Surrogate-model predictions

Compound	System	Functional	Remark	+4/+3 ionization level above the VBM [eV]
monoclinic HfO2	interstitial Cr and the H_i defect on neighbouring sites	estimated HSE06	shallow levels aren't counted	1.88